P-4m2 InBSb2 (100) [zincblende (110)] covered by Fm-3m ScSb (100); ML-r2SCAN+rVV10 with HSE06 band edges (remark: this method failed a lab check); φ_Bn 0.39 eV
P-3m1 Co2AlSi2(01-11) on P4/nmm BaHCl(001); ML-r2SCAN+rVV10 with HSE06 band edges (remark: this method failed a lab check); φ_Bn 2.21 eV
Fm-3m CoSi2(110) on F-43m BN(110); ML-r2SCAN+rVV10 with HSE06 band edges (remark: this method failed a lab check); φ_Bn 2.98 eV
Cmcm ZrGe2(010) on Cmcm SnSe(010); ML-r2SCAN+rVV10 with HSE06 band edges (remark: this method failed a lab check); φ_Bn -0.10 eV
P4_2/mnm ZnF2 (100) covered by P6/mmm TaB2 (0001); ML-r2SCAN+rVV10 with HSE06 band edges (remark: this method failed a lab check); φ_Bn 1.28 eV
Fd-3m Ge (100) covered by Fm-3m NbN (100), lattice match 3; ML-r2SCAN+rVV10 with HSE06 band edges (remark: this method failed a lab check); φ_Bn 0.95 eV
P42/mnm TaO2(110) on P-3m1 BaMg2P2(10-11); ML-r2SCAN+rVV10 with HSE06 band edges (remark: this method failed a lab check); φ_Bn 0.62 eV
I-42d AgAlTe2 (110) covered by Fm-3m CoSi2 (111); ML-r2SCAN+rVV10 with HSE06 band edges (remark: this method failed a lab check); φ_Bn 0.97 eV
Fm-3m PbSe (110) covered by Fm-3m TaC (100); ML-r2SCAN+rVV10 with HSE06 band edges (remark: this method failed a lab check); φ_Bn -0.47 eV
Cc Ga2Se3 (010) covered by P6_3/mmc Co (10-10); ML-r2SCAN+rVV10 with HSE06 band edges (remark: this method failed a lab check); φ_Bn 0.87 eV
P4/nmm Bi2OS2 (001) covered by I4/mmm Mn2Au (001); ML-r2SCAN+rVV10 with HSE06 band edges (remark: this method failed a lab check); φ_Bn -0.46 eV
4H SiC (10-10) covered by Fm-3m YB12 (110); ML-r2SCAN+rVV10 with HSE06 band edges (remark: this method failed a lab check); φ_Bn 1.56 eV
Pm-3m KTaO3 (110) covered by I4/mmm In (101), lattice match 2; ML-r2SCAN+rVV10 with HSE06 band edges (remark: this method failed a lab check); φ_Bn -0.25 eV
Pnma Sr2Si (100) covered by Fm-3m Pd (100); ML-r2SCAN+rVV10 with HSE06 band edges (remark: this method failed a lab check); φ_Bn 0.26 eV
Fm-3m Pt(110) on Fd-3m CoCr2O4(110), fit 2; ML-r2SCAN+rVV10 with HSE06 band edges (remark: this method failed a lab check); φ_Bn 2.25 eV
P63/mmc Co(0001) on P-3m1 Mg3Sb2(0001); ML-r2SCAN+rVV10 with HSE06 band edges (remark: this method failed a lab check); φ_Bn -0.19 eV
Pbcn AlTaO4 (010) covered by Fm-3m Co2MnSi (110); ML-r2SCAN+rVV10 with HSE06 band edges (remark: this method failed a lab check); φ_Bn 1.28 eV
R-3m NaRhO2 (10-14) covered by P6/mmm YSi2 (10-10), lattice match 2; ML-r2SCAN+rVV10 with HSE06 band edges (remark: this method failed a lab check); φ_Bn 1.80 eV
R-3m Bi2Te2Se (0001) covered by Pm-3n V3Sb (111); ML-r2SCAN+rVV10 with HSE06 band edges (remark: this method failed a lab check); φ_Bn -0.52 eV
Fm-3m BaO (100) covered by Fm-3m Ag (111); ML-r2SCAN+rVV10 with HSE06 band edges (remark: this method failed a lab check); φ_Bn 1.61 eV
R-3m NaInS2 (10-14) covered by I4/mmm TiAl3 (112); ML-r2SCAN+rVV10 with HSE06 band edges (remark: this method failed a lab check); φ_Bn 0.30 eV
Pnma CsPbBr3 (010) covered by Cmcm TiSi2 (010), lattice match 2; ML-r2SCAN+rVV10 with HSE06 band edges (remark: this method failed a lab check); φ_Bn 0.60 eV
P63/mmc Ti2AlC(0001) on P63/mmc LiO(11-20); ML-r2SCAN+rVV10 with HSE06 band edges (remark: this method failed a lab check); φ_Bn 1.46 eV
Pnma CaSnO3 (010) covered by Pa-3 CuS2 (100), lattice match 2; ML-r2SCAN+rVV10 with HSE06 band edges (remark: this method failed a lab check); φ_Bn 2.10 eV
Fm-3m K2O (110) covered by Fm-3m Au (110); ML-r2SCAN+rVV10 with HSE06 band edges (remark: this method failed a lab check); φ_Bn 1.87 eV
Pnma CaH2 (011) covered by I4/mmm In (101); ML-r2SCAN+rVV10 with HSE06 band edges (remark: this method failed a lab check); φ_Bn 1.45 eV
Pbcn MgNb2O6 (010) covered by Cmcm Fe3Al2Si4 (001); ML-r2SCAN+rVV10 with HSE06 band edges (remark: this method failed a lab check); φ_Bn 0.76 eV
Cmc2_1 Si2N2O (110) covered by I4/mcm CuAl2 (110); ML-r2SCAN+rVV10 with HSE06 band edges (remark: this method failed a lab check); φ_Bn 3.64 eV
Pcca BiGaO3 (010) covered by Fm-3m Au (111); ML-r2SCAN+rVV10 with HSE06 band edges (remark: this method failed a lab check); φ_Bn 1.86 eV
P6_3mc BeO (10-10) covered by Pm-3m ScPt3 (110); ML-r2SCAN+rVV10 with HSE06 band edges (remark: this method failed a lab check); φ_Bn 5.22 eV
C222_1 Y3TaO7 (110) covered by Cmcm YGe (010); ML-r2SCAN+rVV10 with HSE06 band edges (remark: this method failed a lab check); φ_Bn 0.69 eV
Pnma IrSi(010) on Cmcm TlI(010); ML-r2SCAN+rVV10 with HSE06 band edges (remark: this method failed a lab check); φ_Bn 0.90 eV